# ML estimates for possibly hypothetical materials (not first-principles results)

CaWO4(001) [I41/a]/Cu2CdSnS4(001) [I-42m] heterointerface / ML-r2SCAN+rVV10 with HSE06 band edges / barrier height for holes going from CaWO4 to Cu2CdSnS4 -3.4 eV